crystal  space group  system  functional  remark  result
TiNi14Ag3WAu2  P4/mmm  -  ML-r2SCAN meta-GGA  -  shear modulus μ 70 GPa
Sc(0001) bonded to ZnTiO3(10−14)  -  -  ML-r2SCAN+rVV10 with HSE06 band edges  -  n-SBH 0.81 eV
LaTbN2  R-3m  -  ML-r2SCAN meta-GGA  -  high-frequency dielectric constant ε_∞ 10.9
C14H8CuF4N4O4  P-1  -  ML-r2SCAN+rVV10  -  formation energy per atom -0.45 eV atom⁻¹
a-ZrO2/PtRu interface  -  -  ML-r2SCAN meta-GGA  a learned potential made the glass  unrelaxed work of separation 1.81 J m⁻²
TlBiS2(0001)/GaAs(110) heterojunction  -  -  ML-r2SCAN+rVV10 with HSE06 band edges  -  valence-band edge of TlBiS2 above that of GaAs 0.56 eV
ordered HgIn0.5Ga0.5  I-42d  Hg and Ga on each other's sites, charge: 0  ML-r2SCAN meta-GGA  -  formation energy of a pair of neighbouring anti-site defects 0.03 eV
InxGa1−xN (x = 0.1875)–CdxZn1−xO (x = 0.125) heterointerface, pseudomorphic on ZnO(0001)  -  -  ML-HSE06 + SOC  this method failed a lab check  valence-band edge of In0.1875Ga0.8125N above that of Cd0.125Zn0.875O 0.03 eV